Surrogate-model predictions

crystalline InGaZnO4, with Ga and Zn ordered in rows, vacancy on the Zn sublattice next to the Ta-on-Zn substitution by estimated HSE06 => charge-conserving binding energy for Ta_Zn(+3) + v_Zn(-1) → Ta_Zn–v_Zn(+2) 1.86 eV
wurtzite GaN, Ag atom occupying a Ga site paired with an O_N substitution by ML-HSE06 (remark: shallow levels aren't counted) => transition level above valence band (+1/0) 0.33 eV
zinc-blende AlAs, Si_Al-Fe_i pair by ML-estimated HSE06 (remark: shallow levels aren't counted) => location of ε(+2/+1) above the valence band edge 0.6 eV
2H-WS2 [P63/mmc], complex of Cl substituting for S and Fe in place of one W atom by ML-estimated HSE06 => binding energy (positive if they attract) (Fermi level at mid-gap) 1.1 eV